* hexagonal V₂As in #193: ML-r²SCAN mean linear thermal expansion at 300 K 11.1 ppm/K
* rhombohedral ZrTi₂V₆Au₆C₆ in #166: ML-r2SCAN, quasi-harmonic to first order mean linear thermal expansion at 300 K by r2SCAN 9.3 10⁻⁶/K
* orthorhombic Al₂Fe₃Ga₅ in #72: ML-r2SCAN, quasi-harmonic to first order mean linear thermal expansion at 300 K by r2SCAN 14.5 10⁻⁶/K
* rhombohedral Ti₆NbN₇ in #148: ML-r2SCAN, quasi-harmonic to first order mean linear thermal expansion at 300 K by r2SCAN 7.6 10⁻⁶/K
* orthorhombic Y₂Mg in #63: ML-r2SCAN, quasi-harmonic to first order mean linear thermal expansion at 300 K by r2SCAN 12.5 10⁻⁶/K
* BaLaAuO3 in Cmcm: ML-r²SCAN mean linear thermal expansion at 300 K 8.8 ppm/K
* orthorhombic Mg₅In₂Si₂ in #64: ML-r²SCAN mean linear thermal expansion at 300 K 18.3 ppm/K
* tetragonal Y₂Bi in #129: ML-r2SCAN, quasi-harmonic to first order mean linear thermal expansion at 300 K by r2SCAN 12.1 10⁻⁶/K
* hexagonal Ir₃Si in #194: ML-r2SCAN, quasi-harmonic to first order mean linear thermal expansion at 300 K by r2SCAN 7.9 10⁻⁶/K
* orthorhombic Mg₂GeO₄ in #74: ML-r2SCAN, quasi-harmonic to first order mean linear thermal expansion at 300 K by r2SCAN 7.1 10⁻⁶/K
* C5H3N2S2 in P21: ML-r²SCAN mean linear thermal expansion at 300 K 21.8 ppm/K
* monoclinic Li₂SbSe₃ in #4: ML-r2SCAN+rVV10 mean linear thermal expansion at 300 K 21.7 ppm/K
* tetragonal Hf₆Zr₉Pd₅C₂₀ in #87: ML-r2SCAN, quasi-harmonic to first order mean linear thermal expansion at 300 K by r2SCAN 6.7 10⁻⁶/K
* tetragonal NiThN₂ in #140: ML-r²SCAN mean linear thermal expansion at 300 K 9.2 ppm/K
* tetragonal TaY₄ in #87: ML-r2SCAN, quasi-harmonic to first order mean linear thermal expansion at 300 K by r2SCAN 9.0 10⁻⁶/K
* rhombohedral TiOsO₃ in #148: ML-r²SCAN mean linear thermal expansion at 300 K 5.3 ppm/K
* rhombohedral Na₃VO₃S in #161: ML-r²SCAN mean linear thermal expansion at 300 K 24.9 ppm/K
* tetragonal Ti₃GeO₈ in #121: ML-r2SCAN, quasi-harmonic to first order mean linear thermal expansion at 300 K by r2SCAN 6.5 10⁻⁶/K
* trigonal InCoNi₈As₃ in #147: ML-r2SCAN, quasi-harmonic to first order mean linear thermal expansion at 300 K by r2SCAN 13.9 10⁻⁶/K
* orthorhombic Ag₃PS₄ in #31: ML-r2SCAN+rVV10, quasi-harmonic to first order mean linear thermal expansion at 300 K by r2SCAN 12.8 10⁻⁶/K
* tetragonal Pt₂Ag in #140: ML-r2SCAN, quasi-harmonic to first order mean linear thermal expansion at 300 K by r2SCAN 12.1 10⁻⁶/K
* cubic La₃Au₃Bi₄ in #220: ML-r2SCAN, quasi-harmonic to first order mean linear thermal expansion at 300 K by r2SCAN 14.4 10⁻⁶/K
* cubic TcSAl in #198: ML-r2SCAN+rVV10, quasi-harmonic to first order mean linear thermal expansion at 300 K by r2SCAN 6.3 10⁻⁶/K
* tetragonal Co₂ZnGe in #123: ML-r2SCAN, quasi-harmonic to first order mean linear thermal expansion at 300 K by r2SCAN 13.7 10⁻⁶/K